| Compound | Space group | Theory | Reflectance (650 nm) [%] |
|---|---|---|---|
| BaYAu₂Ge₂ | P3̄m1 | ML-r2SCAN | 55.1 |
| Ir₂MgB | Cmcm | ML-r2SCAN | 45.4 |
| YPtVO | P4/nmm | ML-r2SCAN | 44.9 |
| Zr5Pd10Si16 | F-43m | ML-r2SCAN | 51.0 |
| HfPt9Sn2 | P4/mmm | ML-r2SCAN | 58.2 |
| CsHgCl₃ | Pm3̄m | ML-r²SCAN+rVV10 | 13.7 |
| Sr₂Y₃Ta₃₀Zn₆Cu₄ | R3̄m | ML-r2SCAN | 57.4 |
| Mg₃Pd₂Ga₉ | Immm | ML-r2SCAN | 67.6 |
| ZnRhIr₆ | P4/mmm | ML-r2SCAN | 76.9 |
| La₃Zn₈Cu₃ | Immm | ML-r2SCAN | 64.0 |
| IrPd₂Ag | P4/mmm | ML-r2SCAN | 72.7 |
| Zr3Co2In | P4/mmm | ML-r2SCAN | 50.7 |